At the ML-HSE level, the barium zirconium selenide Ba6ZrSe8 [R3] shows a birefringence of 0.016.

According to ML-r²SCAN, the calcium europium tantalum oxide Ca2EuTa2O8 [R-3m] has a magnetisation of 0.429 T.